Properties predicted by machine learning for known or invented materials (not calculations):

When Na8MnGa4Al3O16(OH)4 in P1 is calculated with ML-r²SCAN, the shear modulus G is 27 GPa.
When CaCd2Cl6 in P-31m, #162 is calculated with ML-r²SCAN, the enthalpy of formation is -1.9 eV atom⁻¹.
When a neutral Sc vacancy (V(Sc)) in Bi2O9Sc4 in Pbam, #55 (Sc-rich) is calculated with ML-r²SCAN+U, the E_f is 12.7 eV.
We ran ML-HSE on AgO8Se2Y in C2/m, #12 and found that its ε_inf is 2.9.
We ran ML-r²SCAN+rVV10 with HSE06 band edges on a TiSe2 contact to single-layer MoSi2N4 (remark: this method failed a lab check) and found that its n-type Schottky barrier height is 1.8 eV.
When the (121) facet of Bi2Pd3 in Ibam, #72 is calculated with an ML model of the study of adsorption in HSE06+D4 (starting from r²SCAN's structures), the E_ads of OH (HSE06+D4) is 0.6 eV.
When C on Cs's site in Cs2RbLaF6 in P21/c is calculated with ML-HSE (remark: further charges may be stable), the (-1/0) acceptor level above the valence band is 6.0 eV.
When the (10-10) facet of BaOTeZn in P63mc, #186 is calculated with ML-r²SCAN+rVV10, the ionization potential is 4.7 eV.
We ran ML-r²SCAN on ClGaO4S in P21/c, #14 (at 300 K) and found that its monoisotopic lattice thermal conductivity is 2.3 W m⁻¹ K⁻¹.
We ran ML-r²SCAN on CoMgRu in P-4, #81 and found that its plasma frequency ω_p is 3.1 eV.
When Ba2La3Si9SnPd7 in C2/m is calculated with ML-r²SCAN, the bulk modulus K is 92 GPa.
We ran ML-r²SCAN on the (01-13) facet of CNiPd in P-3m1, #164 and found that its surface energy per unit area is 1.5 J m⁻².
When the (103) facet of Rh5ScSi2 in Immm, #71 is calculated with an ML model of the study of adsorption in HSE06+D4 (starting from r²SCAN's structures), the S* adsorption energy ΔE_ads (hybrid DFT, HSE06+D4) is -2.5 eV.
When amorphous Ti0.66Bi0.17La0.17O1.83 is calculated with ML-r²SCAN with HSE06's shift (remark: a learned potential made the glass; this method failed a lab check), the predicted band gap energy by the Tauc method is 3.9 eV.
When monolayer PtTe2 on IrTe2 is calculated with ML-r²SCAN+rVV10, the work per unit area to rigidly separate the interface is 0.5 J m⁻².
We ran an ML model of a learned potential on amorphous Si63Ta28Fe9 oxide and found that its density is 3.7 g/cc.